Surrogate-model predictions for real and hypothetical materials

Within ML-r²SCAN+rVV10, calcium palladium oxide (Ca2Pd3O8) [C2/m] is found to have a B_0 of 135 GPa.
a film of ZnSi on HfO2, with 7 interfacial O atoms per nm² was studied in ML-r²SCAN (remark: a learned potential made the glass), where its work per unit area to separate the interface without relaxation equals 3.31 J/m2.
Within ML-r²SCAN, intermetallic Mg5Mn2 [Ibam] is found to have a B_0 of 44.4 GPa.
The (110) facet of zirconium germanide (ZrGe) [Pnma] was studied in ML-r²SCAN, where its specific surface energy equals 1.54 J/m2.